Surrogate-model predictions for materials that may not exist

When monoclinic hafnium nitride Hf<sub>5</sub>N<sub>6</sub> in C2/m, monoclinic is calculated with ML-HSE06, the estimated bandgap energy is 0.00 eV.